Output of a DFT surrogate for known or invented materials:

Formula; Space group; System; Theory; Remark; Result
ScIr–GaN(000-1) interface; -; -; ML-r2SCAN with HSE06 band edges; this method failed a lab check; n-type barrier height 0.90 eV
Al2Pd; I4/mcm; (112) facet; ML-DFT-r2SCAN; -; work function Φ 4.32 eV